Rough figures, taken from calculations and perturbed at random

{"compound": "HfO2", "space_group": "Pca21", "system": "Sc on Hf's site next to Sr on Hf's site", "method": "approximate HSE06", "(3-/-) transition level above the valence band [eV]": 1.9}
{"compound": "m-ZrO2", "system": "complex formed by a Si atom occupying a Zr lattice site and interstitial O (Si_Zr–O_i)", "method": "approximate HSE06", "binding energy E_b ((Si_Zr–O_i) (q = 0) from Si_Zr (q = 0) + O_i (q = 0), energy cost of separating the pair) [eV]": 0.57}
{"compound": "zinc-blende GaAs", "space_group": "F-43m", "system": "As on Ga's site next to Mg on Ga's site", "method": "approximate HSE06", "binding energy E_b (neutral defects, energy cost of separating the pair) [eV]": 0.95}
{"compound": "zinc-blende InP", "space_group": "F-43m", "system": "O on P's site next to S on P's site", "method": "approximate HSE06", "remark": "the host may rearrange around O_P–S_P(0)", "binding energy E_b (Fermi level at the conduction band minimum, energy cost of separating the pair) [eV]": 0}
{"compound": "h-BN", "space_group": "P63/mmc, #194", "system": "N vacancy defect (v_N)", "method": "approximate HSE06", "(-/0) acceptor level above the valence band [eV]": 4.35}
{"compound": "wurtzite GaN", "system": "migration of the Au interstitial, q=+1", "method": "approximate r²SCAN", "migration energy in the (0 0 1) plane [eV]": 0.59}
{"compound": "ordered Hf0.5Zr0.5O2", "space_group": "Pc, #7", "system": "complex formed by interstitial O and interstitial O (O_i–O_i), ordered arrangement of the alloy atoms", "method": "approximate HSE06", "remark": "O_i–O_i(-4) may not be converged", "(4-/0) transition level above the valence band [eV]": 2.59}
{"compound": "C", "space_group": "Fd-3m, #227", "system": "complex formed by a substitutional Al atom and a substitutional Si atom (Al_C–Si_C)", "method": "approximate HSE06", "binding energy E_b (neutral defects, energy cost of separating the pair) [eV]": -2.06}
{"compound": "α-Al2O3", "system": "complex formed by a C atom occupying an Al lattice site and a Hf atom occupying an Al lattice site (C_Al–Hf_Al)", "method": "approximate HSE06", "remark": "C_Al–Hf_Al(-3) has rearranged away from the named sites; the host may rearrange around C_Al–Hf_Al(-3); the host may rearrange around C_Al(-3)", "binding energy E_b ((C_Al–Hf_Al) (q = -3) from C_Al (q = -3) + Hf_Al (q = 0), energy cost of separating the pair) [eV]": 2.84}
{"compound": "2H-AlN", "system": "complex formed by a Be atom occupying an Al lattice site and an Al vacancy defect (Be_Al–v_Al)", "method": "approximate HSE06", "remark": "Be_Al–v_Al can rearrange into a lower defect; v_Al can rearrange into a lower defect", "binding energy E_b ((Be_Al–v_Al) (q = -2) from Be_Al (q = -1) + v_Al (q = -1), energy cost of separating the pair) [eV]": -0.52}
{"compound": "zincite (ZnO)", "system": "complex formed by a Cu atom occupying a Zn lattice site and a Si atom occupying a Zn lattice site (Cu_Zn–Si_Zn)", "method": "approximate HSE06", "binding energy E_b (Fermi level at the valence band maximum, energy cost of separating the pair) [eV]": 0.18}
{"compound": "zircon-type HfSiO4", "system": "migration of the In interstitial, q=+3", "method": "approximate r²SCAN", "migration energy barrier along the [0 0 1] direction [eV]": 0.05}
{"compound": "bixbyite In2O3", "space_group": "Ia-3", "system": "vacancy of In next to a vacancy of O", "method": "approximate HSE06", "remark": "the host may rearrange around v_In–v_O(+3); the host may rearrange around v_In–v_O(+2)", "(2+/3+) triple donor level above the valence band [eV]": -0.28}
{"compound": "anatase TiO2", "space_group": "I41/amd, #141", "system": "complex formed by a N atom occupying an O lattice site and an Y atom occupying a Ti lattice site (N_O–Y_Ti)", "method": "approximate HSE06", "binding energy E_b (neutral defects, energy cost of separating the pair) [eV]": 1.8}
{"compound": "low quartz (SiO2)", "system": "complex formed by a Ga atom occupying a Si lattice site and a Na interstitial (Ga_Si–Na_i)", "method": "approximate HSE06", "binding energy E_b (neutral defects, energy cost of separating the pair) [eV]": 7.21}
{"compound": "tungstenite (WS2)", "space_group": "P63/mmc, #194", "system": "complex formed by a N atom occupying a S lattice site and a Ta atom occupying a W lattice site (N_S–Ta_W)", "method": "approximate HSE06", "binding energy E_b (neutral defects, energy cost of separating the pair) [eV]": 0.09}
{"compound": "4H-SiC", "system": "complex formed by a B atom occupying a C lattice site and an O atom occupying a C lattice site (B_C–O_C)", "method": "approximate HSE06", "binding energy E_b ((B_C–O_C) (q = +1) from B_C (q = -1) + O_C (q = +2), energy cost of separating the pair) [eV]": 1.39}
{"compound": "rutile GeO2", "space_group": "P42/mnm", "system": "Ga on Ge's site next to Si on Ge's site", "method": "approximate HSE06", "(-/0) acceptor level below the conduction band [eV]": 3.01}
{"compound": "β-Ga2O3", "space_group": "C2/m", "system": "Mg on Ga's site next to S on O's site", "method": "approximate HSE06", "binding energy E_b ((Mg_Ga–S_O) (q = +1) from Mg_Ga (q = -1) + S_O (q = +2), energy cost of separating the pair) [eV]": 0.66}
{"compound": "c-Si", "system": "complex formed by a substitutional Au atom and a substitutional Ga atom (Au_Si–Ga_Si)", "method": "approximate HSE06", "binding energy E_b ((Au_Si–Ga_Si) (q = +1) from Au_Si (q = +1) + Ga_Si (q = -1) + h⁺, energy cost of separating the pair) [eV]": 1.46}